# Surrogate-model predictions for possibly hypothetical materials

When P63/mmc Ti3SiC2(0001) grown on F-43m InSb(110) is calculated with ML-r²SCAN+rVV10 (remark: this method failed a lab check), the ideal work of separation (W_sep) is 2.62 J/m2.